ML-r²SCAN gives amorphous B61Co21Ga8Ta10 (remark: a learned potential made the glass) a formation energy of -0.08 eV/atom. ML-r²SCAN predicts that amorphous W77B23 (remark: a learned potential made the glass) has a formation energy of 0.18 eV/atom. ML-r²SCAN+rVV10 predicts that non-crystalline Al0.61Si0.39O0.36N0.89 (remark: a learned potential made the glass) has a formation energy of -1.75 eV/atom. ML-r²SCAN+rVV10 predicts that non-crystalline Sb48Ge39Si13 (remark: a learned potential made the glass) has a formation energy of 0.18 eV/atom. ML-r²SCAN+rVV10 gives non-crystalline GeO2-Nb2O5-TiO2 (molar ratio 42.2:20.5:37.3) (remark: a learned potential made the glass) a formation energy of -2.58 eV/atom. ML-r²SCAN+rVV10 predicts that non-crystalline ZrO2-P2O5 (molar ratio 85.7:14.3) (remark: a learned potential made the glass) has a formation energy of -3.35 eV/atom. ML-r²SCAN+rVV10 gives amorphous Hf73Co27 oxide (remark: a learned potential made the glass) a formation energy of -3.32 eV/atom. ML-r²SCAN+rVV10 predicts that non-crystalline TiO2-HfO2-SnO2 (molar ratio 50:29:21) (remark: a learned potential made the glass) has a formation energy of -3.13 eV/atom. ML-r²SCAN gives amorphous In36Ta43Mo21 (remark: a learned potential made the glass) a formation energy of 0.27 eV/atom. ML-r²SCAN+rVV10 gives non-crystalline HfO2-Ta2O5-ZrO2 (molar ratio 78.3:8.7:13) (remark: a learned potential made the glass) a formation energy of -3.61 eV/atom. ML-r²SCAN+rVV10 predicts that non-crystalline Te63Si22As15 (remark: a learned potential made the glass) has a formation energy of 0.05 eV/atom. ML-r²SCAN+rVV10 predicts that non-crystalline Se46S41As13 (remark: a learned potential made the glass) has a formation energy of 0.07 eV/atom. ML-r²SCAN+rVV10 predicts that non-crystalline GeO2-TeO2-In2O3 (molar ratio 46.9:38.9:14.3) (remark: a learned potential made the glass) has a formation energy of -1.56 eV/atom. ML-r²SCAN gives a-Fe45P22Ti17B16 (remark: a learned potential made the glass) a formation energy of -0.32 eV/atom. ML-r²SCAN+rVV10 predicts that amorphous Si89Zr11 oxynitride with 6% N (remark: a learned potential made the glass) has a formation energy of -2.89 eV/atom. ML-r²SCAN+rVV10 predicts that amorphous Ge40Sn18Se42 (remark: a learned potential made the glass) has a formation energy of -0.14 eV/atom.